Machine-learning estimates, not calculations

[ML-estimated r²SCAN+rVV10] Immm Nb3B4(001) on Fd-3m NdPt2(110): work of separation = 3.81 J/m^2
[ML-estimated r²SCAN+rVV10] orthorhombic FeAl6 (100)/cubic ScNiBi (110) (remark: this method failed a lab check: work of separation): work of separation = 2.23 J/m^2
[ML-estimated r²SCAN+rVV10] cubic MgAu (111)/rhombohedral KPrTe2 (0001) (remark: this method failed a lab check: work of separation): work of separation = 0.55 J/m^2
[ML-estimated r²SCAN+rVV10] B1 KI (100)/tetragonal Sr3Ti2O7 (001): work of separation = 0.31 J/m^2
[ML-estimated r²SCAN+rVV10] Pnma IrGe(011) on F-43m CdSe(110) (remark: this method failed a lab check: work of separation): work of separation = 1.06 J/m^2
[ML-estimated r²SCAN+rVV10] monoclinic ZrTe3 (001)/monoclinic Nb2Se (100): work of separation = 0.99 J/m^2
[ML-estimated r²SCAN+rVV10] cubic Ir (110)/trigonal ZrTe2 (0001): work of separation = 1.86 J/m^2
[ML-estimated r²SCAN+rVV10] cubic NbO (100)/rhombohedral LiRhO2 (10-14) (remark: this method failed a lab check: work of separation): work of separation = 4.44 J/m^2
[ML-estimated r²SCAN+rVV10] cubic Pd13Te3 (111)/cubic VH2 (111): work of separation = 2.35 J/m^2
[ML-estimated r²SCAN+rVV10] rhombohedral B13C2 (0001)/MAX-phase V2GaC (0001): work of separation = 5.45 J/m^2
[ML-estimated r²SCAN+rVV10] trirutile-type Bi2MgO6 (101)/orthorhombic SrZnO2 (001): work of separation = 1.81 J/m^2
[ML-estimated r²SCAN+rVV10] hexagonal Zr5Ge3 (10-10)/anti-K2NiF4-type Ca4Bi2O (001) (remark: this method failed a lab check: work of separation): work of separation = 1.53 J/m^2
[ML-estimated r²SCAN+rVV10] hexagonal PtSb (10-11)/orthorhombic VB (010): work of separation = 3.9 J/m^2
[ML-estimated r²SCAN+rVV10] tetragonal FeNi (100)/trigonal Ag2F (10-10): work of separation = 2.87 J/m^2
[ML-estimated r²SCAN+rVV10] P4/mmm CuAu(110) on Cmcm SrSn(111): work of separation = 1.88 J/m^2
[ML-estimated r²SCAN+rVV10] Al3Sc(111) on HfO2(001) (tetragonal zirconia structure) (remark: this method failed a lab check: a work of adhesion's change between two substrates): work of separation = 1.27 J/m^2
[ML-estimated r²SCAN+rVV10] Immm K2PtS2(001) on Cmc21 Gd3GaO6(110): work of separation = 0.89 J/m^2
[ML-estimated r²SCAN+rVV10] fcc Cu (111)/anti-Ruddlesden-Popper Na4OI2 (001) (remark: this method failed a lab check: work of separation): work of separation = 0.44 J/m^2
[ML-estimated r²SCAN+rVV10] B35 CoSn (0001)/hexagonal BeO (0001)A (remark: this method failed a lab check: work of separation): work of separation = 2.51 J/m^2
[ML-estimated r²SCAN+rVV10] P-6m2 MoP(10-10) on P4/mbm RbAlF4(001) (remark: this method failed a lab check: work of separation): work of separation = 0.22 J/m^2
[ML-estimated r²SCAN+rVV10] cubic TmAu (100)/α-Ti2Se (100): work of separation = 3.01 J/m^2
[ML-estimated r²SCAN+rVV10] P-3m1 SrMg2N2(0001) on P63mc ZnO(10-10): work of separation = 1.68 J/m^2
[ML-estimated r²SCAN+rVV10] tetragonal NbRu (101)/tetragonal NbAs (101): work of separation = 3.75 J/m^2
[ML-estimated r²SCAN+rVV10] hexagonal close-packed Os (10-10)/trigonal Ge2Sb2Te5 (0001) (remark: this method failed a lab check: work of separation): work of separation = 1.79 J/m^2